| formula | symmetry | system | functional | remark | result |
|---|---|---|---|---|---|
| stack with a mixed oxide of barium (50%) and sodium (50%) between amorphous SiO2 and amorphous HfO2 | - | - | ML-r²SCAN | a learned potential made the glass; this method failed a lab check; the HfO2 is largely crystalline | V_th shift -1.499 V |
| InGa8Cu3Si8N20 | P-1 | - | ML-r2SCANh | without LO-TO splitting | highest-frequency Γ mode without LO–TO splitting 988 1/cm |
| RbSnBrF2 | P2_1/m | - | ML-r2SCAN+rVV10 | - | m_h* 1.86 m₀ |
| Cs3BiSc2Se6 | C2/m | - | ML-r2SCAN+rVV10 | - | average electron effective mass 1.09 m₀ |
| CsMg2RhSb3O11(OH) | P-1 | - | ML-r²SCAN | - | m_h* 7.6 m₀ |
| Nb6MnAu | Cmmm | - | ML-r²SCAN | - | ħω_p 3.96 eV |
| melt-quenched amorphous Te0.49Ge0.42Ga0.09 | - | - | an ML model of a learned potential | - | mass per unit volume 5.31 g/cm3 |
| melt-quenched amorphous hafnium zinc oxynitride (Hf0.82Zn0.18O1.213N0.404) | - | - | ML-r2SCAN+rVV10 | a learned potential made the glass | density (d) 9.33 g/cm3 |
| Sb(0001) on V2O5(001) (shcherbinaite structure) | - | - | ML-r2SCAN+rVV10 with HSE06 band edges | - | electron barrier height 0.54 eV |
| barium lanthanum indate | Pca2_1 | point defect V_La | ML-r2SCAN with HSE06 band edges | further charges may be stable | charge-state transition level (1+/0) referenced to the VBM 0.74 eV |
| a-Mg0.5Si0.5O1.29N0.14–SiGe3 interface | - | - | ML-r2SCAN with hybrid band edges | a learned potential made the glass; this method failed a lab check | CBO (Mg0.5Si0.5O1.29N0.14 relative to SiGe3) 2.93 eV |
| Os(0001) deposited on fluorite-type ThO2(110) | - | - | ML-r2SCAN+rVV10 with HSE06 band edges | - | electron barrier height 3.29 eV |